- monoclinic Ho$_2$CaRhO$_6$ in P2$_1$/c: ML-r²SCAN+U E$_f$ -2.92 eV/atom